| Compound | Symmetry | System | Theory | Result |
|---|---|---|---|---|
| (101̄1) MnFeP surface | P6̄2m | - | ML-RPBE | adsorption energy of HCOO by RPBE -1.80 eV |
| (0001) Hf₃B₂C₂ surface | R3̄m | - | ML-RPBE | adsorption energy of H by RPBE -1.07 eV |
| (1 1 2) YIr₄SiC₂ surface | I4/mcm | - | an ML model of the study of adsorption in HSE06+D4 (starting from r2SCAN's structures) | adsorption energy of H by HSE06+D4 -1.02 eV |
| (0 1 1) LaSnSb surface | Cmcm | - | an ML model of the study of adsorption in HSE06+D4 (starting from r2SCAN's structures) | adsorption energy of H by HSE06+D4 -0.28 eV |
| NdNiB | P4/nmm | (001) surface | ML-r2SCAN | adsorption energy of H by r2SCAN -0.78 eV |
| (1 2 1) MnCo₃Te₂Pt₆ surface | Imma | - | ML-RPBE | adsorption energy of O by RPBE 0.85 eV |
| (0001) Hf₇Zr₃GaNi₈ surface | R3̄m | - | an ML model of the study of adsorption in HSE06 (starting from r2SCAN's structures) | adsorption energy of H by HSE06 -0.99 eV |
| (0 1 1) Nb₂P surface | Pnma | - | ML-r2SCAN | adsorption energy of H by r2SCAN -1.14 eV |